Estimated by a model fitted to DFT

## L12 NbRh3(111)/tetragonal MoO2(101) junction
ML-estimated r2SCAN+rVV10 results
interface separation energy: 3.4 J/m²

## P63/mmc Dy(0001) on Pmc21 AlInN2(010) [wurtzite (10-10)]
ML-estimated r2SCAN+rVV10 results
remark: this method failed a lab check: work of separation
interface separation energy: 3.2 J/m²